{"compound": "Ca3Sc2O5Te", "space_group": "P4/mmm, #123", "system": "(102) slab", "method": "ML-DFT (r2SCAN)", "surface formation energy [J m-2]": 0.8}
{"compound": "RbLaMo2O8", "space_group": "Pbcn", "system": "(031) surface", "method": "ML-DFT (r2SCAN)", "surface formation energy [J m-2]": 0.4}